# Learned estimates of DFT results for materials that may not exist (not calculations)

compound, symmetry, functional, plasma frequency [eV]
Ti4Zn5Al2, P2/m, ML-DFT-r2SCAN, 2.2